Neural-network predictions for materials that may not exist

crystal	method	remark	result
amorphous Al0.42Si0.29Y0.15Ta0.14O1.785	ML-r²SCAN	a learned potential made the glass	ΔE_form -3.14 eV atom⁻¹
In0.9375Ga0.0625As/Al0.875Ga0.125Sb on In0.125Al0.875Sb(001)	ML-HSE06 with spin–orbit coupling	this method failed a lab check	valence band offset of In0.9375Ga0.0625As with respect to Al0.875Ga0.125Sb -0.10 eV